Surrogate-model predictions

Q: What does surrogate HSE06 give for Ag on Zr's site next to Si on Zr's site in HfZrO4 (Pc) (an ordered alloy)?
A: The Eb for Ag_Zr^-1 + Si_Zr^0 → (Ag_Zr–Si_Zr)^-1 (energy released on pairing) is 1 eV.

Q: What does surrogate HSE06 give for As substituting for N complexed with S substituting for O in Si2N2O (Cmc21)?
A: The Eb for As_N^0 + S_O^-2 → (As_N–S_O)^-2 (energy released on pairing) is 0.81 eV.

Q: What does ML-HSE06 give for K in an interstitial position complexed with vanadium in an interstitial position in InGaZnO4 (P2/m) (atomically ordered alloy)?
A: The Eb for K_i^+1 + vanadium_i^+3 → (K_i–vanadium_i)^+4 (energy released on pairing) is -0.86 eV.

Q: What does ML-estimated HSE06 give for Pt on Ge's site next to a vacancy of Si in zinc-blende SiGe (F-43m) (an ordered alloy) (remark: shallow levels aren't counted)?
A: The double acceptor level (-1/-2) above Ev is 0.62 eV.

Q: What does ML-HSE06 give for B substituting for Al complexed with La substituting for Al in sapphire (Al2O3) (remark: shallow levels aren't counted)?
A: The transition level (-2/-4) above Ev is 8.04 eV.

Q: What does estimated r2SCAN give for diffusion of interstitial Sr in ordered zinc-blende InGaAs2 (q=+2)?
A: The migration barrier is 1.27 eV.

Task: estimate the ML-estimated HSE06 result for B substituting for Si complexed with Cr in an interstitial position in alpha-quartz SiO2 (remark: shallow levels aren't counted).
Answer: donor level (+1/0) above Ev 4.25 eV

Q: What does ML-estimated HSE06 give for Si on La's site next to interstitial C in hexagonal La2O3 (P-3m1)?
A: The Eb for Si_La^-1 + C_i^-2 → (Si_La–C_i)^-3 (energy released on pairing) is 1.61 eV.

Task: estimate the ML-estimated r2SCAN result for vacancy-assisted diffusion of substitutional In on Hf sites in polar orthorhombic HfO2 (q=-5).
Answer: migration barrier 2.35 eV

Q: What does surrogate HSE06 give for diffusion of interstitial Zr in GaSb (q=0)?
A: The migration barrier is 1.41 eV.

Task: estimate the ML-estimated HSE06 result for B substituting for Zn complexed with Sr substituting for Zn in ZnO.
Answer: Eb for B_Zn^+1 + Sr_Zn^0 → (B_Zn–Sr_Zn)^+1 (energy released on pairing) 0.42 eV

Task: estimate the surrogate HSE06 result for O on N's site next to Sb on B's site in h-BN (P63/mmc).
Answer: Eb for p-type limit, EF = Ev (energy released on pairing) -1.85 eV